Crystal, Space group, System, Method, Result
Li8Zr4Ti3Ge3O24, P21, -, ML-r²SCAN, density-of-states mass of conduction electrons 5.7 m_e
MgCdGeO₄, "Imma, orthorhombic", -, ML-r2SCAN+U, specific heat at constant volume at 298 K 0.483 kJ/(kg K)
K₃LaU₂Se₆, "C2/m, monoclinic", at 300 kelvin, ML-r²SCAN, cutoff frequency for 50% of the phonon heat transport 42.5 cm-1
Zr₃Ti₂Sb₃, "P6₃/mcm, hexagonal", -, ML-r²SCAN, resistivity–mean free path product along the best axis 17.4 ×10⁻¹⁶ Ω m²
Rb₃Sc₃HfSe₈, "R3̄m, rhombohedral", -, ML-r2SCAN+SOC, SOC-induced valence-band spin splitting 0.00 meV
NaCuSi₄TeS₉, "P2, monoclinic", -, ML-HSE06, predicted minimum direct band gap 2.21 eV
AgBiO2, R-3m, -, ML-r2SCAN shifted to the HSE06 gap+SOC, refractive index for 589 nm light polarised normal to the c axis 2.75
TiGaPtZn, "F4̄3m, cubic", -, ML-r²SCAN, ΔH_f (incl. SOC) -0.57 eV atom⁻¹